{"formula": "Sr2Rh3P3", "sg": "Immm", "xc": "ML-r²SCAN", "plasma frequency [eV]": 2.97}
{"formula": "TaWTe4", "sg": "Pmn21", "xc": "ML-r²SCAN", "plasma frequency [eV]": 2.17}
{"formula": "Sn10Mn6Sc7Ge16", "sg": "I4/mmm", "xc": "ML-r²SCAN", "plasma frequency [eV]": 2.47}
{"formula": "GaIrRhFe", "sg": "F-43m", "xc": "ML-r²SCAN", "plasma frequency [eV]": 4.56}
{"formula": "Ag9Ca2Sr", "sg": "R-3m", "xc": "ML-r²SCAN", "plasma frequency [eV]": 4.70}
{"formula": "Ti4AsIr3", "sg": "C2/m", "xc": "ML-r²SCAN", "plasma frequency [eV]": 2.85}
{"formula": "Sr2MgAg4Zn3", "sg": "C2/m", "xc": "ML-r²SCAN", "plasma frequency [eV]": 4.85}
{"formula": "Au9Rh4ZrMg18", "sg": "Pnma", "xc": "ML-r2SCAN, from the Fermi surface", "mean plasma frequency [eV]": 3.22}
{"formula": "Mn5Nb5Ge12Mo5Ru5", "sg": "P2/m", "xc": "ML-r²SCAN", "plasma frequency [eV]": 1.96}
{"formula": "Pd8Al3Ba10", "sg": "Amm2", "xc": "ML-r²SCAN", "plasma frequency [eV]": 1.83}
{"formula": "Hf2LuCaN4", "sg": "Imma", "xc": "ML-r²SCAN", "plasma frequency [eV]": 4.80}
{"formula": "GaIn2NbCa2", "sg": "R-3m", "xc": "ML-r²SCAN", "plasma frequency [eV]": 2.78}
{"formula": "CoSc2ZrYSi3", "sg": "P4/nmm", "xc": "ML-r²SCAN", "plasma frequency [eV]": 2.10}
{"formula": "Os2B", "sg": "P63/mmc", "xc": "ML-r²SCAN", "plasma frequency [eV]": 6.37}
{"formula": "LaZnGeO", "sg": "Pnma", "xc": "ML-r²SCAN", "plasma frequency [eV]": 3.09}
{"formula": "AlTi6Se3", "sg": "P3m1", "xc": "ML-r²SCAN", "plasma frequency [eV]": 1.83}